# Machine-learning estimates for known or invented materials

We ran ML-r2SCAN+rVV10 on HgTl2Cl4 (space group Pbam) and found that its electron effective mass is 0.70 m_e.
We ran ML-r2SCAN+rVV10 on TcTl2Br4Cl2 (space group P-3m1) and found that its electron effective mass is 2.18 m_e.
When FrP3O8 (space group P-3) is calculated with ML-r²SCAN, the electron effective mass is 0.53 m_e.
We ran ML-r2SCAN+U on Ni2Mn3V(PO4)6 (space group P1) and found that its electron effective mass is 1.70 m_e.
When Rb5NbS9 (space group Amm2) is calculated with ML-r²SCAN, the electron effective mass is 3.3 m_e.
We ran ML-r2SCAN+rVV10 on ZrRb2I4Br2 (space group I4/mmm) and found that its electron effective mass is 1.37 m_e.
When WMnLi2O6 (space group R3) is calculated with ML-r2SCAN+U, the electron effective mass is 0.88 m_e.
When Hg2Sr4Cs2PoS3 (space group I4/mmm) is calculated with ML-r2SCAN+rVV10, the electron effective mass is 0.40 m_e.
We ran ML-r2SCAN+rVV10 on AuGeF6 (space group P-1) and found that its electron effective mass is 24.6 m_e.
We ran ML-r2SCAN+rVV10 on SrTe3O8 (space group P42/m) and found that its electron effective mass is 0.87 m_e.
When SnSi2Se6 (space group C2/c) is calculated with ML-r2SCAN+rVV10, the electron effective mass is 0.50 m_e.
When TcFr2Br6 (space group C2/c) is calculated with ML-r2SCAN+rVV10, the electron effective mass is 7.1 m_e.
We ran ML-r²SCAN on YBi2O4F (space group P4/mmm) and found that its electron effective mass is 0.30 m_e.
When C17H12BrVO2 (space group P-1) is calculated with ML-r2SCAN+rVV10, the electron effective mass is 14.4 m_e.
We ran ML-r2SCAN+rVV10, without spin-orbit coupling, over all directions on Ti2Ge3O10 (space group Cmm2) and found that its electron effective mass is 1.44 m_e.
We ran ML-r²SCAN on PuNa2S3 (space group C2/m) and found that its electron effective mass is 12.7 m_e.
We ran ML-r2SCAN+rVV10 on Ca3Pd3B4O12 (space group Imm2) and found that its electron effective mass is 1.17 m_e.
We ran ML-r²SCAN on PtAcK2O6 (space group P21/c) and found that its electron effective mass is 3.3 m_e.
When AlNaFr2P2 (space group C2/m) is calculated with ML-r2SCAN+rVV10, the electron effective mass is 0.276 m_e.
We ran ML-r2SCAN+rVV10 on LaP2O6F (space group P-1) and found that its electron effective mass is 31 m_e.
We ran ML-r²SCAN on Hf2Ba5N6 (space group P-1) and found that its electron effective mass is 0.70 m_e.
When SnHfSrS5 (space group C2/c) is calculated with ML-r2SCAN, without spin-orbit coupling, the electron effective mass is 0.44 m_e.
We ran ML-r2SCAN+rVV10 on Na2H4TeO6 (space group C2/c) and found that its electron effective mass is 0.56 m_e.
When MnCo4Ba5O14 (space group P21) is calculated with ML-r2SCAN+U, the electron effective mass is 22.1 m_e.
We ran ML-r2SCAN+U on MnBr2·2H2O (space group C2/m) and found that its electron effective mass is 0.39 m_e.
We ran ML-r2SCAN+U+rVV10 on FeTl3I5 (space group Pma2) and found that its electron effective mass is 8.7 m_e.
When NaRbSO4 (space group P31c) is calculated with ML-HSE06 with spin-orbit coupling where it matters, the electron effective mass is 0.53 m_e.
We ran ML-HSE06 with spin-orbit coupling where it matters, over all directions on YBeB3O7 (space group I-4) (carriers: electrons) and found that its electron effective mass is 1.53 m_e.
We ran ML-r2SCAN+rVV10 on MgCsI3 (space group P63/mmc) and found that its electron effective mass is 0.52 m_e.
When Nb3IBr7 (space group P3m1) is calculated with ML-r2SCAN+rVV10, the electron effective mass is 5.7 m_e.
When NpTeCl3 (space group P42/mnm) is calculated with ML-r2SCAN+rVV10, the electron effective mass is 4.2 m_e.
We ran ML-r2SCAN+rVV10 on C12H14I2N2O8 (space group P-1) and found that its electron effective mass is 4.5 m_e.